Crystal; Theory; Interface dipole [eV]
C2/m AlWO4(20-1)/R3m InGaZnO4(11-20); ML-r2SCAN+rVV10; 0.62